Values estimated by a neural network for known or invented materials (not first-principles results)

* Cs4 H5 Rb1 in No. 166: ML-r²SCAN+rVV10 shifted to the HSE06 gap Abbe's number 14